Estimated by a model fitted to DFT

Interstitial Na next to interstitial Na in diamond cubic Si [Fd-3m] was studied in ML-estimated DFT-HSE06 (remark: shallow levels aren't counted), where its transition level (2+/0) above E_v equals 0.98 eV.